# Predictions of a model fitted to DFT

ML-HSE06 with spin–orbit coupling run on interface of GaAs with Ga0.1875Al0.8125P on a (110) AlAs0.625P0.375 substrate (remark: this method failed a lab check) finished: valence-band offset (first layer minus the second layer) = 0.97 eV
ML-HSE06 with spin–orbit coupling run on interface of In0.3125Ga0.6875As0.4375P0.5625 with In0.75Al0.25As0.625P0.375 on a (001) InP substrate (remark: this method failed a lab check) finished: valence-band offset (first layer minus the second layer) = 0.21 eV
ML-HSE06 with spin–orbit coupling run on interface of Cd0.3125Zn0.6875S with In0.5625Al0.1875Ga0.25As0.8125P0.1875 on a (001) AlAs0.25P0.75 substrate (remark: this method failed a lab check) finished: valence-band offset (first layer minus the second layer) = -1.58 eV
ML-HSE06 with spin–orbit coupling run on interface of AlSb with InP on a (001) InP substrate (remark: this method failed a lab check) finished: valence-band offset (first layer minus the second layer) = 0.90 eV
ML-HSE06 with spin–orbit coupling run on interface of Ga0.875Al0.125As with Al0.4375In0.5625P on a (001) GaAs substrate (remark: this method failed a lab check) finished: valence-band offset (first layer minus the second layer) = 0.63 eV
ML-HSE06 with spin–orbit coupling run on interface of Ge0.65625Si0.34375 with Si on a (001) Si0.25Ge0.75 substrate (remark: this method failed a lab check) finished: valence-band offset (first layer minus the second layer) = 0.33 eV
ML-HSE06 with spin–orbit coupling run on interface of AlSb0.8125As0.1875 with Ga0.75In0.25Sb on a (001) In0.125Al0.875Sb substrate (remark: this method failed a lab check) finished: valence-band offset (first layer minus the second layer) = -0.47 eV
ML-HSE06 with spin–orbit coupling run on Hg0.4375Cd0.5625Te/In0.25Al0.6875Ga0.0625As0.5625Sb0.4375 on In0.625Ga0.375As(001) (remark: this method failed a lab check) finished: valence-band offset (first layer minus the second layer) = 0.42 eV
ML-HSE06 with spin–orbit coupling run on interface of Ga0.8125Al0.1875Sb with Al0.3125In0.6875As on a (001) GaSb substrate (remark: this method failed a lab check) finished: valence-band offset (first layer minus the second layer) = 0.56 eV
ML-HSE06 with spin–orbit coupling run on interface of AlSb0.4375As0.5625 with InP on a (001) In0.75Al0.25As substrate (remark: this method failed a lab check) finished: valence-band offset (first layer minus the second layer) = 0.34 eV
ML-HSE06 with spin–orbit coupling run on interface of In0.25Ga0.75As0.6875Sb0.3125 with In0.5Al0.3125Ga0.1875As0.875P0.125 on a (001) InP substrate (remark: this method failed a lab check) finished: valence-band offset (first layer minus the second layer) = 0.53 eV
ML-HSE06 with spin–orbit coupling run on interface of Ge0.28125Si0.71875 with Ge0.4375Si0.5625 on a (110) GaAs0.5Sb0.5 substrate (remark: this method failed a lab check) finished: valence-band offset (first layer minus the second layer) = -0.07 eV